Estimated by a model fitted to DFT

Task: estimate the ML-predicted r²SCAN+rVV10 result for R-3m Bi(0001) on P-1 Bi4O7(010) (remark: this method failed a lab check: work of separation).
Answer: work of interfacial separation 0.27 J/m²

Q: What does ML-predicted r²SCAN+rVV10 give for Pm-3n Nb3Au(100) grown on Fm-3m Li2Se(111) (remark: this method failed a lab check: work of separation)?
A: The work of interfacial separation is 1.2 J/m².

Task: estimate the ML-predicted r²SCAN+rVV10 result for P6/mmm YbSi2(10-11) grown on I-42d CuInTe2(110) (remark: this method failed a lab check: work of separation).
Answer: work of interfacial separation 0.87 J/m²

Task: estimate the ML-predicted r²SCAN+rVV10 result for I4/mcm Ta2B(101) grown on P-3m1 SiTe2(01-11).
Answer: work of interfacial separation 3.27 J/m²

Q: What does ML-predicted r²SCAN+rVV10 give for I-42d SiO2(101) grown on F-43m BeS(110)?
A: The work of interfacial separation is 1.77 J/m².

Q: What does ML-predicted r²SCAN+rVV10 give for P-3m1 Sb2Te(0001) on Ibam SiSe2(100) (remark: this method failed a lab check: work of separation)?
A: The work of interfacial separation is 0.17 J/m².

Q: What does ML-predicted r²SCAN+rVV10 give for Pm-3m HfIr3(111) on I4/mcm Hf2Ge(112)?
A: The work of interfacial separation is 4.67 J/m².

Q: What does ML-predicted r²SCAN+rVV10 give for Pm-3m Po(100) grown on P2_1/c LaVO4(001) (remark: this method failed a lab check: work of separation)?
A: The work of interfacial separation is 0.39 J/m².

Task: estimate the ML-predicted r²SCAN+rVV10 result for R-3m PtCoO2(01-12) on P-3m1 HfTe2(0001).
Answer: work of interfacial separation 0.61 J/m²

Q: What does ML-predicted r²SCAN+rVV10 give for P-6m2 WC(11-20) grown on Pnma Cr3C(001)?
A: The work of interfacial separation is 6.49 J/m².

Q: What does ML-predicted r²SCAN+rVV10 give for P4/nmm PrOI(001) on P42/mnm MgH2(100)?
A: The work of interfacial separation is 0.1 J/m².

Q: What does ML-predicted r²SCAN+rVV10 give for Pm-3m NdCd(111) grown on P-3m1 AgScSe2(10-12) (remark: this method failed a lab check: work of separation)?
A: The work of interfacial separation is 1.65 J/m².

Q: What does ML-predicted r²SCAN+rVV10 give for Im-3m Fe(100) grown on P-3m1 PtSe2(0001)?
A: The work of interfacial separation is 1.83 J/m².

Task: estimate the ML-predicted r²SCAN+rVV10 result for P42/mnm ZnF2(100) on Pnma SrIn2O4(001).
Answer: work of interfacial separation 1.9 J/m²

Task: estimate the ML-predicted r²SCAN+rVV10 result for La(001) on top of C(001) (diamond type) (remark: this method failed its lab check).
Answer: work of separation (WoS) 3 J/m²

Q: What does ML-predicted r²SCAN+rVV10 give for Hf(0001) on top of N-terminated ε-Fe2N-structured Ta2N(11−21) (remark: this method has passed no lab check, and failed one on pairs that react)?
A: The work of separation (WoS) is 4.47 J/m².